Estimates, from a fitted model

Columns: ML-estimated index n; ML-estimated formation enthalpy [eV/atom]; ML-estimated Debye temperature [K]
HMgO2: 1.6, -2.04, 641
CoGe3H9N6: 1.8, -0.17, 384
TlMnCl3 (space group Pnma): 1.9, -1.43, 192
ZnCa3Si2O8: 1.7, -3.18, 526
MgLi2GeO4: 1.7, -2.50, 587
Ta2Mn2S7 (space group Fd-3m): 3.2, -1.08, 269
(SbH4)2Cd2(SO4)3: 1.7, -1.19, 276
NaP3F10: 1.3, -2.62, 219
KSSiN (space group Pbcm): 1.9, -1.20, 326
Tb3Fe5S12: 3.3, -1.23, 304
Hf2N2O: 2.6, -2.47, 403
NbBr3O: 2.3, -1.53, 154
Ba3Cr2(GeO4)3: 1.9, -2.57, 392
MgP2O6: 1.6, -2.73, 616
C2Ga0.9Ru0.1: 2.5, 0.29, 392
Bi3LaTeO9: 2.3, -1.75, 302